Estimates, from a fitted model

Table. ML-estimated forbidden gap [electron-volts].
Ba0.4003Sr7.6067Ge2.043Bi7.949S24: 1.44
Sc2HgO4 (Fd-3m): 3.43
KSbTe2: 0.50
TbIn3Se6: 1.00
NaYSe2: 3.23
Be4Ag2SnS7: 2.41
RbLaGeS4: 3.44
RbYGe2O6: 4.96
Sr3Ag2Ge2S8: 2.68
NaSc5Se8: 1.54
Pr2Mo2O7: 0.39
CoZn(CeN2)2: 0.91
Ca2TlNbO6: 2.95
Pb0.46Ge0.54Se: 0.80
Li3AlB4Te9: 1.76
Mg0.08Zn0.92O: 3.42